crystal  space group  case  functional  result
Al$_2$TeS$_4$  #87  V$_{Al}^{×}$ center, Al-rich  ML-r²SCAN+rVV10  defect formation energy 5.13 eV
SrSnO$_2$(OH)$_2$  #19  -  ML-HSE06 hybrid DFT  estimated band gap 4.80 eV
Ti$_{10}$Nb$_3$C$_2$N$_3$  #213  -  ML-r2SCAN meta-GGA  mean linear thermal expansion at 300 K 6.0 ppm/K
aluminum (110)/monolayer hafnium disulfide contact  -  -  ML-r²SCAN+rVV10  unrelaxed work of separation 0.73 J/m²